Crystal	Space group	System	Method	Remark	Result
FePS	P2₁/c, no. 14	S-site N (N(S))	ML-r²SCAN with HSE06 band edges	further charges may be stable	charge-state transition level (-/0) referenced to the VBM 0.82 eV
YTi₃₀C₃₁	R-3, no. 148	-	ML-r²SCAN, quasi-harmonic to first order	-	mean linear thermal expansion coefficient at 300 K from r2SCAN 6.5 ppm/K
a-Ge₃₁Si₂₉Sb₂₁Te₁₉	-	-	ML-r²SCAN+rVV10	a learned potential made the glass	density (d) 4.94 g/cm³
ML PtSe₂ on a Hf (10-10) electrode	-	-	ML-r²SCAN+rVV10 with HSE06 band edges	this method failed a lab check	ΦBn 1.69 eV
a-(La₂O₃)₀.₈₆₉(ZrO₂)₀.₁₃₁	-	-	ML-r²SCAN with HSE06's shift	a learned potential made the glass; this method failed a lab check	estimated Tauc bandgap Eg 4.91 eV
TaPd7	P31m	(0001) surface	ML-r²SCAN	-	electron work function 4.94 eV
Cs2SrO2	Ibam	(010) surface	ML-r²SCAN+rVV10	-	E_surf 0.28 J/m^2
HfVCuAs2O8	P21/c	(011) surface, from the bulk band edges	ML-r²SCAN+U	-	ionization energy 5.35 eV